Estimates, from a fitted model

For each compound: ML-estimated melting temperature [kelvin]; ML-estimated atomic volume Ω [Å³]
Pr26 Ru8 Sn9 1246 28.3
CuI2 649 32.1
Na1 Re1 S4 823 22.8
Co1 F6 Pb1 858 13.96
Cd2 Mg1 Se3 1405 27.2
I3 Tl1 487 41.3
Co1 La1 Ni4 1486 14.41
Al2 Br3 535 30.8
Dy3 S4 2104 21.3
rhombohedral Li7 Ni13 (R-3m, No. 166) 1256 11.89
Ag9 Bi1 Sc2 Te9 1061 26.6
Na3TmS3 1374 22.6
SrNa2Mg(AsS4)2 915 23.7
R-3 Ge2H2O3 502 13.40
tetragonal Ca1 Nd2 O5 Pd1 (P4/mbm, No. 127) 2242 13.71
Cl3 Cs1 Zn1 635 30.5
Al1 F6 Fe1 1060 11.85
K2 La1 584 61.4
F4 Re1 668 13.35
Ca1 F3 K1 1409 16.75
Br6 Cs2 Se1 899 34.1
Ba1 In2 1182 33.3
As8 Eu2 Hg9 O29 1050 14.88
orthorhombic Ca1 I3 Na1 (Cmcm, No. 63) 769 37.5
Cl3 Co1 515 21.5
Cl5 Cu2 Rb1 591 24.7
Eu1 Pd2 Sn1 1519 20.0
Mg1 Rh2 S7 Sn1 Tl2 1131 21.8
In2 La1 Pt1 1552 23.4
Lu0.1Ce0.9Te1.85 1723 30.9
Sr2Mn(BO3)2 1577 11.96
Rb6AgPt3I19 699 39.3